Estimates, from a fitted model

# ML-estimated highest optical mode frequency [cm⁻¹]; ML-estimated modulus of elasticity [GPa]; ML-estimated characteristic Debye temperature [kelvin]; ML-estimated bulk modulus [GPa]; ML-estimated coefficient of thermal expansion [10⁻⁶/K]
GaVB 730, 285, 600, 172, 9
In2(MoO4)3 [C2/c] 997, 48.4, 280, 31.9, 12
HfSr<sub>6</sub>S<sub>8</sub> 315, 80, 290, 53, 13
SrAgC2 1777, 62, 260, 46.6, 14
Ti<sub>2</sub>RbO<sub>5</sub> 922, 145, 480, 107, 11
PCrIrO7 1155, 92, 360, 72, 9
ZnGe<sub>2</sub>B<sub>12</sub> 1049, 300, 850, 151, 5.7
ZnInAsO 484, 80, 270, 78, 9